Estimates, from a fitted model

Columns: ML-estimated elastic constant C33 [gigapascals]; ML-estimated formation enthalpy [eV/atom]; ML-estimated thermal conductivity [W m⁻¹ K⁻¹]
Ca<sub>2</sub>SrBN<sub>3</sub> (P4/mmm): 128 -1.14 4.31